Neural-network predictions for known or invented materials

formula, space group, functional, n_∞
Fr2ZrSe3, Cmcm, ML-r2SCAN+rVV10 shifted to the HSE06 gap, 2.24